Neural-network predictions (not first-principles results)

crystal	space group	system	method	remark	result
Bi₂Th₂Na₄Te₃	R-3m	neutral Te vacancy (V_{Te}), Te-rich	ML-r2SCAN+D4	-	formation energy E_f 4.24 eV
Mo₃Nb₃La₁₀N₁₆	R-3m	-	ML-r2SCAN	-	shear modulus μ 89 GPa
AlSi₃ (101)	Pmma	-	ML-r2SCAN	-	DFT-r2SCAN adsorption energy of atomic chlorine -1.71 eV
S₄₈Si₅₂ glass	-	-	ML-r2SCAN with HSE06's shift	a learned potential made the glass; this method failed a lab check	estimated optical band gap (Tauc) 2.16 eV
LaGaO3/Ba0.5Sr0.5TiO3 on SrTiO3(001)	-	-	an ML model of a dielectric-dependent hybrid+SOC	this method failed a lab check	valence band discontinuity ΔE_v (positive if higher in LaGaO₃) -0.38 eV
CoCr₃N	I4/mcm	Co–Cr antisite pair, charge: 0	ML-r2SCAN	-	formation energy of a close antisite pair 0.90 eV
SnSb₆	R-3m	-	ML-r2SCAN+rVV10	-	E_form 0.06 eV atom⁻¹
Ca₃P₂S	Cc	-	ML-r2SCAN+rVV10	-	direction-averaged phonon thermal conductivity of the isotopically pure crystal at 300 K from the Boltzmann transport equation with r2SCAN 3.3 W/(m K)
Mg₂Ca₇N₆	C2/m	N vacancy (V_{N})	ML-HSE06	further charges may be stable	(+/0) CTL above the VBM 2.32 eV
BaTi₀.₅Sn₀.₅O₃/NaNbO₃ interface on BaSnO₃(001)	-	-	an ML model of a dielectric-dependent hybrid+SOC	this method failed a lab check	valence band discontinuity ΔE_v (positive if higher in BaSn₀.₅Ti₀.₅O₃) -0.37 eV
CuAg₃(NH₃)₆(CN)₆·2H₂O	P-1	-	ML-HSE06	-	estimated VBM–CBM gap 3.76 eV
NaU2Ni2PO10	P-1	-	ML-r2SCAN+U and HSE06	-	optical dielectric constant 3.70